Estimates for ideal, clean interfaces

[ML-r2SCAN+rVV10] Nb₃B₄ (001) deposited on Ca₂SnO₄ (101) (remark: this method failed a lab check: work of separation): work per unit area to separate the interface into two free surfaces = 1.83 J/m²
[ML-r2SCAN+rVV10] LiPb (10-11) deposited on Ba₃SiO₅ (001) (remark: this method failed a lab check: work of separation): work per unit area to separate the interface into two free surfaces = 0.74 J/m²
[ML-r2SCAN+rVV10] Cmcm ZrSi2(010) on P21/c Bi2O3(010) (remark: this method failed a lab check: work of separation): work per unit area to separate the interface into two free surfaces = 1.7 J/m²
[ML-r2SCAN+rVV10] Im-3m Na(100) on Pnma TiB(001): work per unit area to separate the interface into two free surfaces = 1.35 J/m²
[ML-r2SCAN+rVV10] interface between RuAl (110) and corundum-type In₂O₃ (0001) (remark: this method failed a lab check: a work of adhesion's change between two substrates): reversible work per unit area to separate the interface into two free surfaces = 1.69 J/m²
[ML-r2SCAN+rVV10] Pm-3m LaZn(111) on Im-3m Li(100): work per unit area to separate the interface into two free surfaces = 1.31 J/m²
[ML-r2SCAN+rVV10] LaSe (100) deposited on NbPd₃ (001): work per unit area to separate the interface into two free surfaces = 2.12 J/m²
[ML-r2SCAN+rVV10] Ta₂AlC (0001) deposited on TaP (103): work per unit area to separate the interface into two free surfaces = 4.34 J/m²
[ML-r2SCAN+rVV10] Pd₃S (111) deposited on MoP (10-11): work per unit area to separate the interface into two free surfaces = 3.2 J/m²
[ML-r2SCAN+rVV10] interface between Pt (001) and Ta₂C (01−12) (remark: this method has passed no lab check, and failed one on pairs that react): reversible work per unit area to separate the interface into two free surfaces = 5.31 J/m²
[ML-r2SCAN+rVV10] P6/mmm FeSn(20-21) on C2/m CuAl(11-2): work per unit area to separate the interface into two free surfaces = 2.27 J/m²
[ML-r2SCAN+rVV10] P-6m2 WN(10-10) on Fm-3m CaS(100) (remark: this method failed a lab check: work of separation): work per unit area to separate the interface into two free surfaces = 0.49 J/m²
[ML-r2SCAN+rVV10] Cu₁₅Si₄ (110) deposited on Pt₃Ge (112): work per unit area to separate the interface into two free surfaces = 3.29 J/m²
[ML-r2SCAN+rVV10] MgCu₂ (100) deposited on LiCl (100) (remark: this method failed a lab check: work of separation): work per unit area to separate the interface into two free surfaces = 0.46 J/m²
[ML-r2SCAN+rVV10] TiB (210) deposited on CoSi (100): work per unit area to separate the interface into two free surfaces = 4.51 J/m²
[ML-r2SCAN+rVV10] TlCl (110) deposited on cubic ZnS (110): work per unit area to separate the interface into two free surfaces = 0.64 J/m²